| crystal | space group | theory | conduction-band spin splitting [meV] |
|---|---|---|---|
| NaGaSbH | P3m1 | ML-r2SCAN + spin-orbit coupling | 7.8 |
| TlMg2YBr8 | P2/m | ML-r2SCAN + spin-orbit coupling | 0.0 |